Surrogate-model predictions

Calculations on a Cd atom occupying a Zn site next to a Na atom at an interstitial site in crystalline InGaZnO4, with Ga and Zn ordered in rows with ML-predicted HSE06 yield a complex binding energy for total charge +1 of 0.08 eV.